# Surrogate-model predictions for possibly hypothetical materials (not calculations)

[ML-DFT (r2SCAN)] Al2CuRh (space group P4/mmm): Drude plasma energy ħΩ_p = 6.16 eV
[ML-DFT (r2SCAN)] CuCo4Ti5 (space group P4/mmm): Drude plasma energy ħΩ_p = 3.53 eV
[ML-DFT (r2SCAN)] Mg5Eu (space group P6/mmm): Drude plasma energy ħΩ_p = 3.69 eV
[ML-r2SCAN+rVV10] La6Sn2BiSe3 (space group C2/m): Drude plasma energy ħΩ_p = 2.51 eV
[ML-DFT (r2SCAN)] La4SiNBi (space group Cmcm): Drude plasma energy ħΩ_p = 2.19 eV
[ML-DFT (r2SCAN)] Sn2Nb3ScC2 (space group P3m1): Drude plasma energy ħΩ_p = 4.54 eV
[ML-r2SCAN+rVV10] SrCrSnAs2 (space group P1): Drude plasma energy ħΩ_p = 2.19 eV
[ML-DFT (r2SCAN)] AuMn11Sr (space group C2/m): Drude plasma energy ħΩ_p = 1.77 eV
[ML-DFT (r2SCAN)] Y2La21Ca (space group P4/mmm): Drude plasma energy ħΩ_p = 2.38 eV
[ML-DFT (r2SCAN)] Ag14Cu2In3Y15Sr12 (space group P-6): Drude plasma energy ħΩ_p = 1.71 eV
[ML-DFT (r2SCAN)] Pd11Al3ZrCa4 (space group P6mm): Drude plasma energy ħΩ_p = 3.29 eV
[ML-DFT (r2SCAN)] Pt2ZnFe2 (space group P4/mbm): Drude plasma energy ħΩ_p = 5.07 eV
[ML-DFT (r2SCAN)] Ga2AlCa (space group P2/m): Drude plasma energy ħΩ_p = 4.95 eV
[ML-DFT (r2SCAN)] Cu2SeS (space group I-42d): Drude plasma energy ħΩ_p = 4.88 eV
[ML-DFT (r2SCAN)] Zr4MgSe8 (space group C2/m): Drude plasma energy ħΩ_p = 2.88 eV
[ML-DFT (r2SCAN)] RhRuNiTi (space group P-3m1): Drude plasma energy ħΩ_p = 4.13 eV